Estimates, from a fitted model

For each compound: ML-estimated electronic dielectric constant; ML-estimated volume per atom V₀ [Å³]
BaAl₂Fe₂O₇: 3.37 14.3
Al0.1Ga0.9N: 4.97 11.4
Ba₃VO₄.₀₅N₀.₇₅: 4.23 17.9
Tl₀.₃₇Ag₀.₆₃AlS₂: 5.3 23
HgFe₂S₄: 8.5 21
Na₉In₄P₇: 7.3 24
TiBr₄O₁₂: 4.01 14.7
TeF₆: 1.90 15.2
Mo₀.₀₅W₀.₉₅O₃: 5.5 13.8
GeTa4O8 (F-43m): 8.0 12.3
cubic CsI₀.₈₅Cl₀.₁₅ (No. 225): 2.93 47
Y0.17Ca0.83ZnO3: 3.54 12.5
Pb₀.₆₄Ge₀.₃₆S: 11.2 25
Ca1.83Mg0.17Ta1.83O6.39: 4.15 12.6
CsPrSe₂: 5.1 35
Zr₂NiI₁₀: 5.6 38
Ce3GdGaSi3O15: 3.77 12.9
Bi0.5B0.5VO4: 4.93 12.6
Ba₂SrSb₂S₆: 6.0 28
InGaCaO₄: 3.54 12.7
As2FeS4: 8.6 21
TiNF: 6.5 11.1
RbBr₀.₉Cl₀.₁: 2.33 40
Ga0.94Ag0.06P: 9.7 20
Hg0.96Ba0.04S: 7.5 25
Sc₁₀Co₃S₂O₁₆: 4.58 12.1
RbHoMnSe₃: 5.1 29
Mn2GaAgS6: 7.0 21
Fe0.9Cu0.1Cr2S4: 11.8 17.7
SrBi2Se4: 15.0 29